Estimates, from a fitted model

Hint: the potassium vanadium iodide K$_{3}$V$_{2}$I$_{9}$ has an ML-estimated highest zone-center phonon frequency of 7.20 THz.

Furthermore, EuHo3(GaO3)4 exhibits an ML-estimated highest phonon frequency of 753 cm-1.

fwiw the ML-estimated highest phonon frequency of Cs$_{2}$LiMnBr$_{6}$N$_{6}$ is 1180 cm⁻¹

In what follows, the ML-estimated highest phonon frequency of the barium holmium chromium fluoride BaHoCrF$_{8}$ is taken as 641 cm-1.

Here, VBMoO$_{7}$ has an ML-estimated highest optical phonon frequency of 1267 cm⁻¹.